Q: What does ML-r2SCAN+rVV10 give for a NbRu(110)/4H SiC(112̄0) stack (remark: this method failed a lab check)?
A: The interface separation energy is 4.13 J/m^2.

Task: estimate the ML-r2SCAN+rVV10 result for Fm-3m LiCl(100) on R-3 SbI3(0001) (remark: this method failed a lab check).
Answer: interface separation energy 0.19 J/m^2

Q: What does ML-r2SCAN+rVV10 give for a NbIr(100)/AgCuS(010) stack (remark: this method failed a lab check)?
A: The interface separation energy is 3.03 J/m^2.

Task: estimate the ML-r2SCAN+rVV10 result for a LaSeF(101̄0)/Si(111) stack (remark: this method failed a lab check).
Answer: interface separation energy 1.11 J/m^2

Task: estimate the ML-r2SCAN+rVV10 result for a LiPd(101̄1)/ZnSiO₃(010) stack (remark: this method failed a lab check).
Answer: interface separation energy 1.62 J/m^2

Q: What does ML-r2SCAN+rVV10 give for a Cs(100)/Bi₂In₄S₉(100) stack (remark: this method failed a lab check)?
A: The interface separation energy is 0.88 J/m^2.

Task: estimate the ML-r2SCAN+rVV10 result for I4/mmm NbPd3(112) on I-42d CuPN2(100) (remark: this method failed a lab check).
Answer: interface separation energy 3.00 J/m^2

Task: estimate the ML-r2SCAN+rVV10 result for a LaGa₂(101̄2)/InSe(0001) (P6₃/mmc) stack (remark: this method failed a lab check).
Answer: interface separation energy 1.36 J/m^2